Approximate values from a learned model for materials that may not exist (not first-principles results)

We ran ML-r2SCAN+rVV10 on Pt(001) on an YTaO4(−111) substrate (remark: this method failed a lab check) and found that its work of adhesion (at most twice the metal's surface energy) is 1.11 J/m².

We ran ML-DFT-r2SCAN on CaLa4Y2 in R-3m and found that its highest plasma frequency is 2.56 eV.

When L10 MnPt(110)/α-B6O(0001) is calculated with ML-r2SCAN+rVV10 with HSE06 band edges (remark: this method failed a lab check), the hole barrier is 2.21 eV.

When Ag5(PF4)F4 in I-4 is calculated with ML-r2SCAN shifted to the HSE06 gap, the refractive index at 589 nm (across c) is 1.99.

When C4H4BrN2NaO3 in C2/c is calculated with ML-DFT-r2SCAN, the vibrational free energy (200 K) is 160.6 meV/atom.

We ran ML-DFT-r2SCAN on MnNiRuGa in F-43m and found that its log moment slope with log volume is 0.63.

When TlYSe3 in Cmcm is calculated with ML-r2SCAN+rVV10, the electron density of states mass is 0.64 m_e.

We ran ML-DFT-r2SCAN on Ni4Ag11SnAu12 in Imm2 and found that its predicted band gap with spin-orbit coupling is 0.00 eV.